Approximate values from a learned model (not first-principles results)

When amorphous Si47La32Y21 oxide is calculated with an ML model of a learned potential, the density is 4.41 g/cm³.

When Hf2Ge5Pt3Se5S10 in #12 is calculated with ML-r2SCAN+rVV10, the mean electron mass is 0.44 m_e.

We ran ML-DFT-r2SCAN on ZnGa4Sb4Te in R3m and found that its energy of formation is -0.28 eV/atom.

We ran ML-DFT-r2SCAN on Zr5Ge2As in I4/mcm and found that its bulk modulus is 131 GPa.

When a Sr antisite on the Ta site in Ta3Sr11O18 in #150 is calculated with ML-r2SCAN with HSE06 band edges (remark: further charges may be stable), the transition level above valence band (+1/0) is 0.14 eV.

We ran ML-r2SCAN+rVV10 with HSE06 band edges on Fm-3m ThO2(110) on P63/mmc LiO(10-10) and found that its valence offset (film less substrate) is -0.47 eV.

When a Zn(0001) coating on CeO2(110) (fluorite type) is calculated with ML-r2SCAN+rVV10 with HSE06 band edges, the electron barrier is 0.91 eV.

When Pt2Si on CdTe(001) is calculated with ML-DFT-r2SCAN, the interface energy is 0.96 J/m².

When GaAs0.25Sb0.75/GaAs0.125P0.875 on AlAs0.5625P0.4375(001) is calculated with ML-HSE06 with spin–orbit coupling (remark: this method failed a lab check), the electron barrier from the first layer into the second is 0.08 eV.

When amorphous Si80B20 oxynitride with 63% N is calculated with ML-r2SCAN+rVV10 (remark: a learned potential made the glass), the formation energy is -1.61 eV/atom.

When Ga3In4GeTe4 in #187 is calculated with ML-r2SCAN+rVV10, the predicted band gap is 0.00 eV.

We ran ML-r2SCAN with HSE06 band edges on interstitial H in AlVO4 in P-1 (remark: further charges may be stable) and found that its transition level above valence band (+1/0) is 3.02 eV.

We ran ML-DFT-r2SCAN on GaBAs2 in Pmc21 and found that its predicted band gap is 0.72 eV.

We ran ML-DFT-r2SCAN on Co2Dy2CAs2 in #12 and found that its shear modulus is 60 GPa.

When non-crystalline Al0.45Si0.23Sc0.23La0.09O0.88N0.49 is calculated with ML-DFT-r2SCAN (remark: a learned potential made the glass), the formation energy is -2.54 eV/atom.

We ran ML-DFT-r2SCAN on Au2CuSc8 in #12 and found that its plasma frequency is 1.52 eV.

We ran ML-DFT-r2SCAN on a-Co36Fe36Si12P16 (at.%) (remark: a learned potential made the glass) and found that its density is 7.26 g/cm³.

When a Mg antisite on the Ta site in magnesium tantalate in #60 is calculated with ML-r2SCAN with HSE06 band edges (remark: further charges may be stable), the transition level above valence band (+1/0) is 1.13 eV.

We ran ML-r2SCAN+U on Ti4Co3CuO12 in #146 (remark: without LO-TO splitting) and found that its top optical phonon is 718 cm-1.

We ran ML-DFT-r2SCAN on Nd3IO7 in #20 (remark: 4f levels left out) and found that its predicted band gap is 2.32 eV.

We ran ML-r2SCAN+rVV10 on CuZnNaSiSe3S in #2 and found that its shear modulus is 16.5 GPa.

When the (101) surface of BaSnN2 in P4/nmm (from the bulk band edges) is calculated with ML-DFT-HSE06, the ionization energy is 3.43 eV.

When the AlAs1−xSbx (x = 0.0625)/InxAl1−xSb (x = 0.25) heterojunction (substrate: GaSb(001)) is calculated with ML-HSE06 with spin–orbit coupling (remark: this method failed a lab check), the hole barrier from the first layer into the second is -0.52 eV.

When CrSc2TeO8 in #65 is calculated with ML-DFT-r2SCAN, the hole mass is 4.4 m_e.